Output of a DFT surrogate for known or invented materials.

ML-r2SCAN meta-GGA run on amorphous Ga29Ge11Ag19Se41 (remark: a learned potential made the glass) finished: static k value = 20
ML-r2SCAN meta-GGA run on LaMgAu4In2 (space group #166) finished: plasma frequency ωp = 5.2 eV
ML-r2SCAN meta-GGA run on amorphous SnGeInOx (Sn:Ge:In = 64:28:8) (remark: a learned potential made the glass) finished: static k value = 13
ML-r2SCAN+rVV10 run on bismuth-II, single germanium impurity atom finished: solution energy E_sol (elemental solute reference) = 0.5 eV
ML-DD-RSH-CAM run on Sr2InNbO6 (space group #225), V_O center (remark: further charges may be stable) finished: E(0/−) - E_VBM = 5.2 eV
ML-HSE06 hybrid DFT run on HgCo2F9 (space group #5) finished: estimated energy band gap = 2.9 eV
ML-r2SCAN and r2SCAN+rVV10 run on barium tetragermanate (space group #188) finished: static εr = 10
ML-r2SCAN meta-GGA run on silicon carbide (space group #186), B_C center (remark: further charges may be stable) finished: E(0/−) - E_VBM = 0.8 eV
ML-r2SCAN meta-GGA run on WRuAl12 (space group #38) finished: plasma frequency ωp = 2.9 eV
ML-HSE06 hybrid DFT run on MgAl4V3O4(BO3)4 (space group Pm), (230) surface, from the bulk band edges finished: VBM depth below vacuum = 4.5 eV
ML-r2SCAN+U+rVV10 run on Mn4Al2AgCl8F8 (space group P63/mmc) finished: effective hole mass = 7 mₑ
ML-r2SCAN meta-GGA run on fcc silver, single tin impurity atom finished: solution energy E_sol (elemental solute reference) = 0.0 eV
ML-r2SCAN meta-GGA run on ZrNbRh (space group #4) finished: intrinsic resistivity at 300 K = 67 uOhm cm
ML-HSE06 with spin–orbit coupling run on junction between Al0.3125Ga0.6875Sb and In0.5625Al0.375Ga0.0625Sb, coherently strained to (001)-oriented InAs0.6875P0.3125 (remark: this method failed a lab check) finished: CBM of In0.5625Al0.375Ga0.0625Sb relative to Al0.3125Ga0.6875Sb = -0.1 eV
ML-r2SCAN meta-GGA run on Ca5Ti6Cu4Se9S (space group #146) finished: rigidity modulus = 41 GPa
ML-HSE06 hybrid DFT run on Au2Ti7N6 (space group #164) finished: estimated energy band gap = 0.0 eV